crystal  space group  case  theory  remark  result
Li2MnSiO4  Pc  -  ML-r²SCAN+U and HSE06  -  electronic contribution to the dielectric constant 2.75
Ca(001) in contact with LaAlO3(11−20)  -  -  ML-r²SCAN+rVV10  this method failed a lab check  separation work 1.19 J/m²
MoRe2Si  Fm-3m  (110) slab  ML-BEEF-vdW, on RPBE's structures  -  BEEF-vdW hydrogen adsorption energy E_ads -0.59 eV
TiN(001) in contact with SnO2(110)  -  -  ML-r²SCAN+rVV10 with HSE06 band edges  -  n-type barrier height -0.60 eV
Au5Ba12Pd6Rh4Sr8  P3m1  -  ML-r²SCAN  -  shear modulus 12.8 GPa
Ag2GeO9Rh2S  Immm  -  ML-r²SCAN  -  static εr 12.6
TbFe2Rh  P-3m1  (10-10) surface  ML-r²SCAN  -  E_vac − EF 3.16 eV
Na2Se(110) [Fm-3m] with a RuSi(110) [P213] overlayer, lattice match 2  -  -  ML-r²SCAN+rVV10  this method failed a lab check  ideal work of separation (W_sep) 1.09 J/m²